Machine-learning estimates (not first-principles results).

[ML-r2SCAN+rVV10] Cs5 P3 Si1 [Pnma]: electron effective mass = 1.6 electron masses
[ML-HSE06 with spin–orbit coupling] HgMgSe (Hg content 68.75%)–Zn0.375Cd0.5625Mg0.0625Se heterointerface on Zn0.625Cd0.375Te(001) (remark: this method failed a lab check): hole barrier from the first layer into the second = 0.1 eV